ML estimates (not simulated directly):

When VTi2Mg3N6 (space group P-1, #2) is calculated with ML-r²SCAN, the ion-clamped dielectric constant (r²SCAN) is 10.
When double perovskite CdBa2TeO6 is calculated with ML-r2SCANh, the electronic contribution to the dielectric constant is 3.9.